MgPd12Ir3 in P4/mmm by ML-r2SCAN meta-GGA -> reflectance at 650 nm 74.6 %
ZnAl5BaSe in R3m by ML-r2SCAN meta-GGA -> reflectance at 650 nm 63.6 %
PtSn4 in P4/nbm by ML-r2SCAN meta-GGA -> reflectance at 650 nm 69.8 %
GaZr6C4 in P6_3/mmc by ML-r2SCAN meta-GGA -> reflectance at 650 nm 47.1 %
BiAu5Mg in P4/mmm by ML-r2SCAN meta-GGA -> reflectance at 650 nm 79.8 %
Fe4ZrCa in F-43m by ML-r2SCAN meta-GGA -> reflectance at 650 nm 58.9 %
GaPtNi6 in Fm-3m by ML-r2SCAN meta-GGA -> reflectance at 650 nm 68.3 %
ScY2 in I4/mmm by ML-r2SCAN meta-GGA -> reflectance at 650 nm 53.0 %
NbHf2B4 in Immm by ML-r2SCAN meta-GGA -> reflectance at 650 nm 50.6 %
YErSc12CuIr in I4mm by ML-r2SCAN meta-GGA -> reflectance at 650 nm 53.7 %
Ni2Se3 in R-3c by ML-r2SCAN meta-GGA -> reflectance at 650 nm 57.3 %
GaNb2P in P6_3/mmc by ML-r2SCAN meta-GGA -> reflectance at 650 nm 49.9 %
SrRh2GeP in I4mm by ML-r2SCAN meta-GGA -> reflectance at 650 nm 48.9 %
ZnCuRhTi in I-4m2 by ML-r2SCAN meta-GGA -> reflectance at 650 nm 55.0 %
HfP4Ru in P6/mmm by ML-r2SCAN meta-GGA -> reflectance at 650 nm 47.4 %
PRhIrAg in F-43m by ML-r2SCAN meta-GGA -> reflectance at 650 nm 51.4 %
RuLa2Si in Amm2 by ML-r2SCAN meta-GGA -> reflectance at 650 nm 57.3 %
Hf2LuSi2 in I4/mmm by ML-r2SCAN meta-GGA -> reflectance at 650 nm 48.4 %
Cu6Ga7Al7 in Pmmn by ML-r2SCAN meta-GGA -> reflectance at 650 nm 68.9 %
Sn2Al3PtCa3 in C2/m by ML-r2SCAN meta-GGA -> reflectance at 650 nm 54.6 %
Mn2Ga3In2 in P-1 by ML-r2SCAN meta-GGA -> reflectance at 650 nm 64.2 %
PdIr3S8 in C2/m by ML-r2SCAN+rVV10 -> reflectance at 650 nm 38.7 %
TiZr2N4 in P2/m by ML-r2SCAN meta-GGA -> reflectance at 650 nm 34.2 %
CaYSc2O4 in P4/mmm by ML-r2SCAN meta-GGA -> reflectance at 650 nm 77.6 %
Y4Si2C in C2/m by ML-r2SCAN meta-GGA -> reflectance at 650 nm 43.8 %
Fe5P in P-3m1 by ML-r2SCAN meta-GGA -> reflectance at 650 nm 57.6 %
Cu4PtLa5 in P4/mmm by ML-r2SCAN meta-GGA -> reflectance at 650 nm 49.0 %
Al3ZnCa2 in Pmm2 by ML-r2SCAN meta-GGA -> reflectance at 650 nm 64.8 %
ZrScAs2 in P2_1/c by ML-r2SCAN meta-GGA -> reflectance at 650 nm 37.4 %
La3Mg4Ga2Si3Pt3 in I4mm by ML-r2SCAN meta-GGA -> reflectance at 650 nm 51.6 %
PtMgO2 in Cmmm by ML-r2SCAN meta-GGA -> reflectance at 650 nm 56.8 %
ZnRhSc2 in P4/mmm by ML-r2SCAN meta-GGA -> reflectance at 650 nm 52.1 %